Estimates for ideal, clean interfaces

Calculations on P21/c La2SiO5(010) on P-3m1 ZrSe2(0001) with surrogate r2SCAN+rVV10 yield a work of separation of 0.38 J/m².
With surrogate r2SCAN+rVV10, we obtain for a film of Pnna BiNbO4 (100) on I-42m Zr3GeO8 (101) a work of separation of 1.92 J/m².
With surrogate r2SCAN+rVV10, we obtain for a Ga (010) coating on TiO2 (100) (rutile type) (remark: this method failed a lab check: a work of adhesion's change between two substrates) a work of separation of 0.53 J/m².
With surrogate r2SCAN+rVV10, we obtain for a film of P63/mmc MgMoN2 (0001) on P42/mnm TiO2 (110) a work of separation of 2.22 J/m².
With surrogate r2SCAN+rVV10, we obtain for a film of Im-3m Cr (110) on R-3m TlSbTe2 (0001) (remark: this method failed a lab check: work of separation) a work of separation of 1.26 J/m².
With surrogate r2SCAN+rVV10, we obtain for a film of P-6m2 TaN (10-11) on Fm-3m ScSe (100) a work of separation of 2.51 J/m².
With surrogate r2SCAN+rVV10, we obtain for a RuAl (110) coating on SiO2 (110) (rutile type) (remark: this method failed a lab check: a work of adhesion's change between two substrates) a work of separation of 0.99 J/m².
Calculations on a film of Fm-3m HgPo (110) on Pnma GeS (100) with surrogate r2SCAN+rVV10 (remark: this method failed a lab check: work of separation) yield a work of separation of 0.45 J/m².
With surrogate r2SCAN+rVV10, we obtain for a film of F-43m Li2AgSb (100) on Fm-3m NiO (100) a work of separation of 1.06 J/m².
Calculations on P6/mmm TiB2(10-12) on P4/nmm Ta2Se(001) with surrogate r2SCAN+rVV10 yield a work of separation of 1.31 J/m².
With surrogate r2SCAN+rVV10, we obtain for P-3m1 CaI2(0001) on Fm-3m NaF(100) a work of separation of 0.16 J/m².
Calculations on a film of R-3m NaYS2 (0001) on Pmn21 Ag3PSe4 (010) with surrogate r2SCAN+rVV10 yield a work of separation of 0.45 J/m².
Calculations on a Rh (111) coating on FeB-structured TiSi (210) with surrogate r2SCAN+rVV10 (remark: this method has passed no lab check, and failed one on pairs that react) yield a work of separation of 4.81 J/m².
With surrogate r2SCAN+rVV10, we obtain for a film of Pmmn Cu3Sn (001) on I4/mcm Co2B (110) a work of separation of 3.37 J/m².
Calculations on Cmcm Hf3AlN(010) on Im-3m W(100) with surrogate r2SCAN+rVV10 yield a work of separation of 5.12 J/m².
Calculations on a film of Im-3m V (100) on P2/c MgWO4 (010) with surrogate r2SCAN+rVV10 (remark: this method failed a lab check: work of separation) yield a work of separation of 1.93 J/m².